Q: What does ML-r²SCAN give for tetragonal Ga₂ZnRh₄Sc (P4/mmm, tetragonal)?
A: The elastic stiffness constant C11 is 318 GPa.

Task: estimate the ML-r2SCAN+rVV10 result for orthorhombic BiAsS₃ (Pmc2₁, orthorhombic).
Answer: elastic stiffness constant C11 71 GPa

Q: What does ML-r2SCAN+rVV10 give for C13H12AgI3O3 (P-1)?
A: The elastic stiffness constant C11 is 21 GPa.

Task: estimate the ML-r²SCAN result for WSn3 (Pmm2).
Answer: elastic stiffness constant C11 170 GPa